Machine-learning estimates, not calculations

With estimated r2SCAN+rVV10, we obtain for CaAgAs(10-10) [P-62m] on a CaSe(100) [Fm-3m] substrate a work of separation of 0.9 J/m².

With estimated r2SCAN+rVV10, we obtain for Ta2C(01-11) [P-3m1] on an YP(100) [Fm-3m] substrate a work of separation of 2 J/m².

Calculations on Pnma SnS(100) on P63/mmc InGaO3(0001) with estimated r2SCAN+rVV10 yield a work of separation of 0.4 J/m².

With estimated r2SCAN+rVV10, we obtain for VTc(111) [Pm-3m] on a ScAl3N4(010) [Cm] [wurtzite (11-20)] substrate (remark: this method failed a lab check: work of separation) a work of separation of 2.9 J/m².

Calculations on CoGa(110) [Pm-3m] on a Ni3P(110) [I-4] substrate with estimated r2SCAN+rVV10 yield a work of separation of 2.9 J/m².

Calculations on Cmcm ScGe2(021) on P63/mmc AuSn(10-10) with estimated r2SCAN+rVV10 yield a work of separation of 1.3 J/m².

Calculations on Y5Si3(10-10) [P63/mcm] on a Ti3O(10-11) [P-31c] substrate with estimated r2SCAN+rVV10 yield a work of separation of 3.1 J/m².

Calculations on P4/mmm MnIr(110) on F-43m GaAs(111)B with estimated r2SCAN+rVV10 (remark: this method failed a lab check: work of separation) yield a work of separation of 2.6 J/m².